{"formula": "cubic SrTiO3 (110) covered by trigonal La2O3 (0001)", "xc": "ML-r²SCAN+rVV10 with HSE06 band edges", "Ev(La2O3) - Ev(SrTiO3) [eV]": 0.21}
{"formula": "cubic PbS (111) covered by matlockite-type BaHCl (001)", "xc": "ML-r²SCAN+rVV10 with HSE06 band edges", "Ev(BaHCl) - Ev(PbS) [eV]": -2.30}
{"formula": "m-LaVO4 (001) covered by trigonal CaO2H2 (0001)", "xc": "ML-r²SCAN+rVV10 with HSE06 band edges", "Ev(CaO2H2) - Ev(LaVO4) [eV]": 0.77}
{"formula": "tetragonal AlInAs2 (100) [zincblende (110)] covered by α-B6O (0001)", "xc": "ML-r²SCAN+rVV10 with HSE06 band edges", "Ev(B6O) - Ev(AlInAs2) [eV]": -1.63}
{"formula": "monoclinic AlGa3N4 (010) [wurtzite (11-20)] covered by cubic C (100)", "xc": "ML-r²SCAN+rVV10 with HSE06 band edges", "Ev(C) - Ev(AlGa3N4) [eV]": 1.66}
{"formula": "tetragonal PbTiO3 (100) covered by rhombohedral La4Ti3O12 (01-12)", "xc": "ML-r²SCAN+rVV10 with HSE06 band edges", "Ev(La4Ti3O12) - Ev(PbTiO3) [eV]": -0.86}
{"formula": "tetragonal PtO2 (100) covered by rhombohedral RbSmO2 (0001)", "xc": "ML-r²SCAN+rVV10 with HSE06 band edges", "remark": "4f levels left out", "Ev(RbSmO2) - Ev(PtO2) [eV]": 0.90}
{"formula": "cubic BAs (110) covered by cubic Si (100)", "xc": "ML-r²SCAN+rVV10 with HSE06 band edges", "Ev(Si) - Ev(BAs) [eV]": -0.09}
{"formula": "cubic MgSe (100) covered by cubic SrF2 (110)", "xc": "ML-r²SCAN+rVV10 with HSE06 band edges", "Ev(SrF2) - Ev(MgSe) [eV]": -5.49}
{"formula": "tetragonal AlInP2 (100) [zincblende (110)] covered by antifluorite K2Te (111)", "xc": "ML-r²SCAN+rVV10 with HSE06 band edges", "Ev(K2Te) - Ev(AlInP2) [eV]": 0.42}
{"formula": "stannite-type Ag2ZnSnS4 (001) covered by tetragonal SnO (001)", "xc": "ML-r²SCAN+rVV10 with HSE06 band edges", "Ev(SnO) - Ev(Ag2ZnSnS4) [eV]": 0.63}
{"formula": "tetragonal BaZrN2 (001) covered by cubic AlAs (100)", "xc": "ML-r²SCAN+rVV10 with HSE06 band edges", "Ev(AlAs) - Ev(BaZrN2) [eV]": 0.63}
{"formula": "t-HfO2 (100) covered by orthorhombic NdBO3 (101), coincidence cell 3", "xc": "ML-r²SCAN+rVV10 with HSE06 band edges", "remark": "4f levels left out", "Ev(NdBO3) - Ev(HfO2) [eV]": -0.24}
{"formula": "orthorhombic CoAsS (120) covered by cubic CeO2 (111)", "xc": "ML-r²SCAN+rVV10 with HSE06 band edges", "Ev(CeO2) - Ev(CoAsS) [eV]": -1.80}
{"formula": "orthorhombic SrGd2O4 (001) covered by cubic BaS (100)", "xc": "ML-r²SCAN+rVV10 with HSE06 band edges", "remark": "4f levels left out", "Ev(BaS) - Ev(SrGd2O4) [eV]": 0.87}
{"formula": "vacancy-ordered double perovskite Cs2ZrCl6 (111) covered by cubic CdTe (100)", "xc": "ML-r²SCAN+rVV10 with HSE06 band edges", "Ev(CdTe) - Ev(Cs2ZrCl6) [eV]": 3.35}